Machine-learning estimates, not calculations

ML-r2SCAN+rVV10 run on Fm-3m Co(110) on P4mm BaTiO3(100) (remark: this method failed a lab check: work of separation) finished: work of separation = 2 J/m²
ML-r2SCAN+rVV10 run on orthorhombic AuSn4(010) grown on monoclinic Ni5Ge3(100) finished: work of separation = 2.5 J/m²